Calculated results with some random noise added

| Formula | Space group | System | Method | Remark | Result |
|---|---|---|---|---|---|
| zinc-blende GaAs | F-43m | As at a site normally held by Ga paired with one Sn atom in place of a host Ga atom at nearest-neighbour distance | approximate HSE06 | - | fixed-charge binding energy (q = +3) -0.67 eV |
| monoclinic ZrO2 | - | La-on-Zr substitution paired with N occupying one O site at nearest-neighbour distance | approximate HSE06 | - | energy lowering upon pairing, La_Zr(-1) + N_O(+1) → La_Zr–N_O(0) 0.72 eV |
| wurtzite ZnO | - | Sn_Zn substitutional defect adjacent to substitutional S on the O site | approximate HSE06 | - | binding energy (positive if they attract) (Fermi level at mid-gap) -0.33 eV |
| zinc-blende CdTe | F-43m | substitutional In on the Cd sublattice beside In at a Cd site | approximate HSE06 | - | stabilization energy of the pair in In_Cd(+1) + In_Cd(+1) + 2 e⁻ → In_Cd–In_Cd(0) -0.7 eV |
| HfZrO4 | Pc | La in place of one Hf atom paired with substitutional La on the Zr sublattice, an ordered alloy | approximate HSE06 | - | defect-pair binding energy for La_Hf(-1) + La_Zr(-1) → La_Hf–La_Zr(-2) -0.11 eV |
| wurtzite GaN | - | Sc on Ga's site next to a vacancy of N | approximate HSE06 | - | binding energy evaluated at the valence band's top -0.28 eV |
| diamond-cubic Ge | - | interstitial F atom in the first coordination shell of B occupying one Ge site | approximate HSE06 | - | binding energy (Fermi level at mid-gap) 0.2 eV |
| MgO | Fm-3m | H interstitial beside a vacancy on the Mg site | approximate HSE06 | - | pair binding energy at total charge -3 -0.41 eV |
| 4H-SiC | - | complex of O substituting for C and a V_Si vacancy | approximate HSE06 | v_Si can rearrange into a lower defect | binding energy (positive if they attract) (Fermi level at mid-gap) 4.27 eV |
| orthorhombic Si2N2O | - | Si vacancy in the first coordination shell of F at a site normally held by O | approximate HSE06 | the host may rearrange around F_O–v_Si(0); v_Si can rearrange into a lower defect | charge-conserving binding energy for F_O(+1) + v_Si(-1) → F_O–v_Si(0) 3.86 eV |
| rhombohedral LaAlO3 | - | Si on Al's site next to a vacancy of O | approximate HSE06 | - | equilibrium binding energy at the valence band's top 0.07 eV |
| α-quartz SiO2 | - | F_O-Ge_Si complex | approximate HSE06 | - | pair binding energy for a Fermi level at mid-gap 0.23 eV |
| α-Al2O3 | - | Cl on O's site next to F on O's site | approximate HSE06 | - | fixed-charge binding energy for Cl_O(+1) + F_O(-1) → Cl_O–F_O(0) 1.36 eV |
| monoclinic HfO2 | - | Sr_Hf substitutional defect and the Cu_i defect side by side | approximate HSE06 | the host may rearrange around Sr_Hf(+2) | binding energy at E_F = the host's own trapped hole's level -1.1 eV |
| HfSiO4 | I41/amd | complex of Ti on the Hf site and Y replacing a Hf atom | approximate HSE06 | - | energy gain upon Ti_Hf(0) + Y_Hf(0) → Ti_Hf–Y_Hf(0) 0.3 eV |
| bulk 2H-WSe2 | - | N on Se's site next to O on Se's site | approximate HSE06 | - | complex binding energy, N_Se(-1) + O_Se(0) → N_Se–O_Se(-1) 0.1 eV |
| zircon (ZrSiO4) | - | one N atom in place of a host O atom and the Al_Si substitutional defect on neighbouring sites | approximate HSE06 | - | Fermi-level-dependent binding energy at mid-gap -0.57 eV |
| 2H-MoS2 | P63/mmc | nearest-neighbor pair of F at a S site and Cl at a S site | approximate HSE06 | - | association energy for Cl_S(0) + F_S(-1) → Cl_S–F_S(-1) 0.25 eV |
| zinc-blende GaSb | - | 1NN complex of a vacancy on the Ga sublattice with an extra H atom between lattice sites | approximate HSE06 | - | neutral-state association energy 1.97 eV |
| alpha-quartz GeO2 | P3121 | Hf on Ge's site next to Y on Ge's site | approximate HSE06 | Hf_Ge–Y_Ge(0) is lower with its parts further apart; Y_Ge can rearrange into a lower defect | binding energy (positive if they attract) (Hf_Ge(0) + Y_Ge(0) → Hf_Ge–Y_Ge(0)) 0.17 eV |
| SiGe, ordered as zinc blende (the real alloy is random) | - | B on Ge's site next to P on Ge's site | approximate HSE06 | - | binding energy in the neutral charge state 1.67 eV |
| rutile SnO2 | P42/mnm | substitutional Al on the Sn site and the Al_Sn substitutional defect side by side | approximate HSE06 | - | binding energy when E_F lies at the conduction band's bottom 0.26 eV |
| diamond | - | substitutional germanium on the carbon sublattice paired with a Ge_C substitution | approximate HSE06 | - | fixed-charge binding energy for Ge_C(0) + Ge_C(0) + h⁺ → Ge_C–Ge_C(+1) -2.09 eV |
| β-Si3N4 | P63/m | nearest-neighbour configuration of an empty Si lattice site and the P-on-Si substitution | approximate HSE06 | the host may rearrange around P_Si–v_Si(0); P_Si–v_Si can rearrange into a lower defect; v_Si can rearrange into a lower defect | pair binding energy (P_Si(+1) + v_Si(-1) → P_Si–v_Si(0)) 1.59 eV |
| monoclinic Ga2O3 | - | Be-on-Ga substitution as a nearest neighbour of the Zn-on-Ga substitution | approximate HSE06 | - | complex binding energy, Be_Ga(-1) + Zn_Ga(-1) → Be_Ga–Zn_Ga(-2) -0.53 eV |
| diamond cubic Si | Fd-3m | one Te atom in place of a host Si atom adjacent to Zn substituting for Si | approximate HSE06 | - | energy lowering upon pairing, Te_Si(+2) + Zn_Si(-2) → Te_Si–Zn_Si(0) 2.45 eV |
| In0.5Ga0.5As, with In and Ga in alternate (001) planes (the real alloy is mostly random) | - | Te on the As site paired with a H interstitial | approximate HSE06 | the host may rearrange around Te_As–H_i(0) | neutral binding energy 0.83 eV |
| cubic Sc2O3 | Ia-3 | 1NN complex of F on the O sublattice with an empty O lattice site | approximate HSE06 | - | energy released by the reaction F_O(-1) + v_O(0) → F_O–v_O(-1) 0.32 eV |
| bulk 2H-WS2 | - | vacant W site beside Ta replacing a W atom | approximate HSE06 | Ta_W–v_W(-3) may not be converged | defect-pair binding energy for Ta_W(-1) + v_W(-2) → Ta_W–v_W(-3) -0.52 eV |
| wurtzite BeO | P63mc | complex of F substituting for O and a missing O atom | approximate HSE06 | - | binding energy (positive if they attract) (F_O(0) + v_O(0) → F_O–v_O(0)) 1.69 eV |
| cubic BN | - | C_N substitution paired with substitutional S on the N sublattice | approximate HSE06 | - | energy released by the reaction C_N(0) + S_N(+1) → C_N–S_N(+1) 0.28 eV |
| InGaZnO4 | P2/m | W-on-In substitution adjacent to substitutional Sn on the In site, an ordered alloy | approximate HSE06 | - | binding energy (positive if they attract) (Sn_In(+1) + W_In(+2) → Sn_In–W_In(+3)) -1.07 eV |